Estimates for ideal, clean interfaces

Formula & Functional & Remark & Interfacial work of separation [J/m^2] \\
\hline
Fm$\bar{3}$m NaCl (100)/I4/mcm KN$_3$ (112) interface & ML-estimated r2SCAN+rVV10 & - & 0.24 \\
P4/mmm TiAl (110)/P4/nmm BaHfN$_2$ (001) interface & ML-estimated r2SCAN+rVV10 & this method failed a lab check: work of separation & 1.53 \\
R$\bar{3}$m NaInSe$_2$ (10$\bar{1}$4)/Fm$\bar{3}$m SrCl$_2$ (110) interface & ML-estimated r2SCAN+rVV10 & - & 0.38 \\
Pm-3m ZrIr3(100) on F-43m GaAs(110) & ML-estimated r2SCAN+rVV10 & this method failed a lab check: work of separation & 3.25 \\
Pm$\bar{3}$m LaPd$_3$ (110)/Pbcn Mo$_2$C (101) interface & ML-estimated r2SCAN+rVV10 & - & 3.36 \\
Cmcm YSi (001)/P6$_3$/mmc PtSn (10$\bar{1}$1) interface & ML-estimated r2SCAN+rVV10 & - & 2.86 \\
Cmcm NiB(010) on Fm-3m Au(111) & ML-estimated r2SCAN+rVV10 & - & 2.46 \\
P6/mmm TaB$_2$ (0001)/F$\bar{4}$3m CdTe (111)A interface & ML-estimated r2SCAN+rVV10 & this method failed a lab check: work of separation & 2.11 \\
Pm$\bar{3}$m Ti$_3$AlC (100)/R$\bar{3}$m CuRhO$_2$ (01$\bar{1}$2) interface & ML-estimated r2SCAN+rVV10 & this method failed a lab check: work of separation & 4.05 \\
P-6m2 MoC(11-20) on R-3m MgCN2(01-12) & ML-estimated r2SCAN+rVV10 & this method failed a lab check: work of separation & 1.44 \\
P63/mmc WS2(0001) on R-3m RbLuSe2(11-20) & ML-estimated r2SCAN+rVV10 & - & 0.29 \\
Pnma Cr$_3$C (010)/P2$_1$3 CoSi (111) interface & ML-estimated r2SCAN+rVV10 & - & 5.2 \\
P6/mmm LaCu2(0001) on P6/mmm ScB2(0001) & ML-estimated r2SCAN+rVV10 & - & 4.11 \\
F$\bar{4}$3m BeSe (100)/Fm$\bar{3}$m SrO (100) interface & ML-estimated r2SCAN+rVV10 & - & 1.73 \\
P63/mmc Hf2S(0001) on Pnma LaYO3(100) & ML-estimated r2SCAN+rVV10 & this method failed a lab check: work of separation & 2.27 \\
Cu (001) on top of ε-TaN-structured TaN (11$\bar{2}$0) & ML-estimated r2SCAN+rVV10 & this method has passed no lab check, and failed one on pairs that react & 2.12 \\